Estimates, from a fitted model

Similarly, the ML-estimated Young's modulus of Te12Fe is 90 GPa.
Li2Sn3O4 (ML-estimated modulus of elasticity: 76 GPa)
ScSi6 datasheet
ML-estimated Young's modulus (typ.): 144 gigapascals
The ML-estimated Young's modulus of TiTa4C5, for what it's worth, is 512 GPa.